Formula  Space group  Case  Theory  Remark  Result
Mg2U3V4  C2  -  ML-r²SCAN  -  K0 78 GPa
Y3Rh4Ga2(201) surface  #12  -  ML-RPBE  -  N adsorption energy (RPBE) -0.4 eV
Na (110)/X1 oxyorthosilicate-structured La2SiO5 (100)  -  -  ML-r²SCAN+rVV10 with HSE06 band edges  -  n-type Schottky barrier 1.5 eV
WMoS4  #35  interstitial hydrogen atom  ML-r²SCAN+rVV10 with HSE06 band edges  further charges may be stable  (-1/0) CTL above the VBM 1.2 eV